Surrogate-model predictions for materials that may not exist (not first-principles results)

## La5Ga4Sb3Pd8Pt3 (space group No. 1)
ML-DFT (r2SCAN) results
plasma energy: 2.73 eV

## Ca4RhAg3 (space group No. 166)
ML-DFT (r2SCAN) results
plasma energy: 4.86 eV

## Zr2AuN (space group No. 189)
ML-DFT (r2SCAN) results
plasma energy: 3.33 eV

## Rh3Sb (space group No. 194)
ML-DFT (r2SCAN) results
plasma energy: 3.54 eV

## Zr3TiSi3Se4 (space group No. 156)
ML-r2SCAN, from the Fermi surface results
average unscreened plasma frequency: 2.64 eV

## Zn7Ga6 (space group No. 166)
ML-DFT (r2SCAN) results
plasma energy: 7.81 eV

## Hf4VN4 (space group I4/m)
ML-DFT (r2SCAN) results
plasma energy: 3.13 eV

## Mg4Au5Sn (space group No. 123)
ML-DFT (r2SCAN) results
plasma energy: 6.83 eV

## FeGa8Ag2 (space group C2/m)
ML-DFT (r2SCAN) results
plasma energy: 4.18 eV

## HfTiTa2B4 (space group No. 25)
ML-DFT (r2SCAN) results
plasma energy: 3.97 eV

## Li2AuVO2 (space group No. 164)
ML-DFT (r2SCAN) results
plasma energy: 3.18 eV

## HfMoTc (space group Cmcm)
ML-DFT (r2SCAN) results
plasma energy: 5.47 eV

## Zr3Sc3Ta5Mn8 (space group No. 2)
ML-DFT (r2SCAN) results
plasma energy: 1.67 eV

## Y2Ag3Sn (space group No. 69)
ML-r2SCAN, from the Fermi surface results
average unscreened plasma frequency: 3.44 eV

## TiRuSi (space group No. 189)
ML-DFT (r2SCAN) results
plasma energy: 3.09 eV

## LiMgNiAl (space group No. 216)
ML-DFT (r2SCAN) results
r2SCAN plasma frequency: 7.16 eV

## Ba8CaMg7Zn8 (space group I4/mmm)
ML-DFT (r2SCAN) results
r2SCAN plasma frequency: 2.76 eV

## VNi4Cu2 (space group C2/m)
ML-DFT (r2SCAN) results
plasma energy: 3.38 eV

## SrPd2Sn2 (space group No. 12)
ML-DFT (r2SCAN) results
plasma energy: 4.79 eV

## LaY3V30ZnGa3 (space group No. 10)
ML-DFT (r2SCAN) results
plasma energy: 1.72 eV

## La2TaNi4Ge3 (space group No. 156)
ML-DFT (r2SCAN) results
plasma energy: 2.67 eV

## Ca5Ag3 (space group No. 193)
ML-DFT (r2SCAN) results
plasma energy: 3.14 eV

## Y3Rh4Ga2 (space group No. 12)
ML-DFT (r2SCAN) results
plasma energy: 3.42 eV

## V5Cr4Pd (space group No. 123)
ML-DFT (r2SCAN) results
plasma energy: 3.77 eV

## Mn3FeNi6 (space group No. 8)
ML-DFT (r2SCAN) results
plasma energy: 3.98 eV

## Sr2Ti2Sn8Ge5Ru5 (space group No. 72)
ML-DFT (r2SCAN) results
plasma energy: 1.74 eV

## SrZn2Si6B2 (space group No. 12)
ML-DFT (r2SCAN) results
plasma energy: 2.13 eV

## MgAl6Ni3SnRh2 (space group I4/mmm)
ML-DFT (r2SCAN) results
plasma energy: 4.36 eV

## NiPt2 (space group Pnma)
ML-DFT (r2SCAN) results
plasma energy: 4.62 eV

## Ba4Cu3 (space group No. 166)
ML-DFT (r2SCAN) results
plasma energy: 2.60 eV

## HfZrAl6Ga2Rh6 (space group P-62m)
ML-DFT (r2SCAN) results
plasma energy: 3.78 eV

## BaAg2In3 (space group No. 12)
ML-DFT (r2SCAN) results
plasma energy: 3.79 eV